Output of a DFT surrogate

In2Po2Te in Pnma, (100) surface
functional: ML-r2SCAN+rVV10
ionization energy: 5.2 eV

Na2SiSe3(010) surface in P21, #4
functional: ML-r2SCAN
ionization energy: 5.1 eV

Cs2Ti2O5(100) surface in Fm-3m, #225
functional: ML-r2SCAN
ionization energy: 4.3 eV

MgS(110) surface in F-43m, #216
functional: ML-r2SCAN+rVV10
ionization energy: 6.7 eV

RaCaGaF7 in P21/c, (10-2) surface
functional: ML-r2SCAN
ionization energy: 8.3 eV

LaTl2Te2MoO9(100) surface in C2, #5
functional: ML-r2SCAN+U+rVV10
ionization energy: 5.1 eV

Cs2MgGe4(130) surface in Cmcm, #63
functional: ML-r2SCAN
ionization energy: 2.8 eV

BaSnO3 in C2/m, (10-1) surface
functional: ML-r2SCAN
ionization energy: 5.1 eV